{"compound": "monoclinic Tc₅N₂As₂", "space_group": "C2/m, #12", "method": "ML-DFT (PBEsol)", "bulk elastic modulus [GPa]": 238}
{"compound": "cubic Al₁₂Cu₁₄Ni₅MoW₂", "space_group": "I4̄3m, #217", "method": "ML-r2SCAN meta-GGA", "bulk elastic modulus [GPa]": 163}
{"compound": "Ag2Pt(MoO4)2", "space_group": "P-1", "method": "ML-r2SCAN meta-GGA", "static relative permittivity": 11.4}
{"compound": "RbAlTi3O8", "space_group": "Cm", "system": "neutral O vacancy, O-rich", "method": "ML-r2SCAN meta-GGA", "formation energy [eV]": 5.41}
{"compound": "trigonal Ca₃Cu₂Zn₂As₄", "space_group": "P3̄m1, #164", "system": "substitutional Li on the Zn site (Li_Zn)", "method": "ML-HSE06 hybrid DFT", "remark": "further charges may be stable", "(-/0) charge transition level above the VBM [eV]": 0.01}
{"compound": "amorphous SiO2/HfO2 with an oxide layer of 75% Ba and 25% Yb", "method": "ML-r2SCAN meta-GGA", "remark": "a learned potential made the glass; this method failed a lab check; the HfO2 is largely crystalline", "threshold voltage shift ΔV_th [V]": -1.164}
{"compound": "Lu3Si5 on GaN(0001)", "method": "ML-r2SCAN meta-GGA", "areal energy density of the interface [J/m2]": -0.12}
{"compound": "monoclinic La₂Pt₂Al₃", "space_group": "C2/m, #12", "method": "ML-r2SCAN meta-GGA", "rigidity modulus [GPa]": 41.2}
{"compound": "monoclinic BaZnOSe", "space_group": "P2/c, #13", "method": "ML-r2SCAN meta-GGA", "rigidity modulus [GPa]": 23.3}
{"compound": "Ta₀.₈₂Ba₀.₁₈O₂.₂₃ glass", "method": "ML-r²SCAN+rVV10", "remark": "a learned potential made the glass", "elastic modulus [GPa]": 77}
{"compound": "cubic SrY₂O₄", "space_group": "Fd3̄m, #227", "method": "ML-r2SCAN meta-GGA", "optical dielectric constant calculated with r2SCAN": 3.50}
{"compound": "monoclinic RbLiCd₃O₄", "space_group": "Cm, #8", "method": "ML-r²SCAN+rVV10", "formation energy [eV atom⁻¹]": -1.40}